# Neural-network predictions (not calculations)

Within ML-r²SCAN with HSE06's shift, amorphous Zr57Hf22Y21 oxide (remark: a learned potential made the glass; this method failed a lab check) is found to have a predicted Tauc bandgap E$_{g}$ of 5.20 eV.

Within ML-r²SCAN with HSE06's shift, amorphous Si59Nb37Ca4 oxynitride with 52% N (remark: a learned potential made the glass; this method failed a lab check) is found to have a predicted Tauc bandgap E$_{g}$ of 3.28 eV.

Within ML-r²SCAN with HSE06's shift, amorphous Al51Si34Ge8In7 oxide (remark: a learned potential made the glass; this method failed a lab check) is found to have a predicted Tauc bandgap E$_{g}$ of 4.92 eV.

(HfO$_{2}$)$_{0.86}$(Al$_{2}$O$_{3}$)$_{0.075}$(ZrO$_{2}$)$_{0.065}$ glass was studied in ML-r²SCAN with HSE06's shift (remark: a learned potential made the glass; this method failed a lab check), where its predicted Tauc bandgap E$_{g}$ equals 5.47 eV.